Output of a DFT surrogate.

Crystal	Space group	Method	G-modulus [GPa]
Sc3MgIn	No. 63	ML-r2SCAN+rVV10	38.9